Neither calculated nor measured, every value below is a machine-learned model's estimate of what the named method would find. Some random noise has been added.

Using estimated HSE06, we find that the association energy (energy released on pairing) for neutral pair from neutral constituents for a selenium-on-germanium substitution neighboring an aluminum-on-silicon substitution in zinc blende SiGe (an ordered alloy) is 2.0 eV.
The entry for Pt on Ge's site next to interstitial Al in zinc-blende SiGe (F-43m, an ordered alloy) records the estimated HSE06 binding energy (positive if they attract) (between neutral defects) as 2.5 eV.
The value we adopt for the estimated HSE06 pairing energy for neutral defects (> 0 is attractive) of Re_Si-Co_i in zincblende Si0.5Ge0.5 (long-range-ordered alloy) is about 1.64 eV.
For an interstitial Sc atom bound to a single N3V defect in diamond cubic elemental silicon, the sequential binding energy (energy with which the preformed neutral cluster holds one further neutral interstitial) expected from estimated HSE06 is 3.3 eV.
The short answer is that the estimated HSE06 binding energy for neutral defects (positive = bound) for a platinum–copper defect pair (Ptᵢ–Cu_Ge) in zinc-blende Si₀.₅Ge₀.₅ (atomically ordered alloy) is about 1.88 eV.
Property: binding energy E_b for neutral pair from neutral constituents (positive means attraction); system: Co on Si's site next to interstitial C in diamond cubic Si (Fd-3m); estimated HSE06 value: 1.9 eV.
The estimated HSE06 value of the binding energy for neutral defects (positive if bound) for Ba on Si's site next to S on Ge's site in zinc-blende SiGe (F-43m, an ordered alloy) is about 2.7 eV.
The short answer is that the estimated HSE06 binding energy (positive if they attract) (between neutral defects) for the Cu-La pair (Cu_i–La_Ge) in α-Ge is about 1.5 eV.
